Estimates for ideal, clean interfaces

## hexagonal potassium phosphide (10-10)/rhombohedral aluminum carbide (0001) junction
ML-r2SCAN+rVV10 results
work per unit area to separate the interface into two free surfaces: 0.3 J m-2

## cubic titanium nitride (100)/cubic TmTl(110) junction
ML-r2SCAN+rVV10 results
work per unit area to separate the interface into two free surfaces: 1.6 J m-2